Estimated by a model fitted to DFT

| crystal | method | remark | work of separation [J/m²] |
|---|---|---|---|
| Hf2S(0001) (P63/mmc)/HfTe3(001) (P21/m) interface | ML-r²SCAN+rVV10 | - | 2.41 |
| Co2FeAl(110) (Fm-3m)/Si3Ge(112) (P-4m2) [diamond structure (110)] interface | ML-r²SCAN+rVV10 | this method failed a lab check: work of separation | 3.48 |
| RuAl(100) (Pm-3m)/Au(100) (Fm-3m) interface | ML-r²SCAN+rVV10 | - | 4.15 |
| Pm-3m Ti3InN(100) on Fm-3m TaN(100) | ML-r²SCAN+rVV10 | - | 2.92 |
| Pm-3m Ni3Si(111) on P63/mmc Cr2AlC(0001) | ML-r²SCAN+rVV10 | - | 5.19 |
| TaC(100) (Fm-3m)/Sc2Si2O7(010) (C2/m) interface | ML-r²SCAN+rVV10 | this method failed a lab check: work of separation | 1.45 |
| Ni2In3(10-10) (P-3m1)/Pd7Se4(010) (P21212) interface | ML-r²SCAN+rVV10 | - | 2.46 |
| V3S(110) (I-42m)/ZrN(100) (Fm-3m) interface | ML-r²SCAN+rVV10 | - | 3.51 |
| NbN(100) (Fm-3m)/MgSe2(110) (Pa-3) interface | ML-r²SCAN+rVV10 | this method failed a lab check: work of separation | 1.26 |
| P21/c Ba3As14(010) on R-3m RbHoSe2(10-11) | ML-r²SCAN+rVV10 | - | 0.49 |
| C2/m Ti8Se3(001) on P63/mmc Zn(0001) | ML-r²SCAN+rVV10 | - | 2.08 |
| V2C(010) (Pbcn)/MgTe(10-10) (P63mc) interface | ML-r²SCAN+rVV10 | this method failed a lab check: work of separation | 1.71 |
| YB2(10-10) (P6/mmm)/InTe(100) (Fm-3m) interface | ML-r²SCAN+rVV10 | - | 1.84 |
| P213 CoSi(110) on Pm-3m SrTiO3(110) | ML-r²SCAN+rVV10 | this method failed a lab check: work of separation | 1.27 |
| SnSe2(0001) (P-3m1)/GaN(0001)A (P63mc) interface | ML-r²SCAN+rVV10 | - | 0.76 |
| InBi(102) (P4/nmm)/Os(0001) (P63/mmc) interface | ML-r²SCAN+rVV10 | - | 2.24 |
| Au(001)/MoN(10−11) interface | ML-r²SCAN+rVV10 | this method has passed no lab check, and failed one on pairs that react | 2.55 |
| AlP(110) (F-43m)/AlF3(10-14) (R-3c) interface | ML-r²SCAN+rVV10 | - | 1.16 |
| F-43m LiAlGe(110) on F-43m ScNiSb(110) | ML-r²SCAN+rVV10 | - | 2.17 |
| Ti3AlN(100) (Pm-3m)/Cu3Au(110) (Pm-3m) interface | ML-r²SCAN+rVV10 | - | 3.08 |
| Ca2Nb2O7(110) (Fd-3m)/SiC(110) (F-43m) interface | ML-r²SCAN+rVV10 | - | 1.35 |
| P63/mmc Re(0001) on I-42d CuInTe2(110) | ML-r²SCAN+rVV10 | this method failed a lab check: work of separation | 2.06 |
| NaInS2(10-14) (R-3m)/NdSF(001) (P4/nmm) interface | ML-r²SCAN+rVV10 | - | 0.91 |
| Pm-3m AuZn(100) on Fd-3m LaNi2(100) | ML-r²SCAN+rVV10 | - | 3.05 |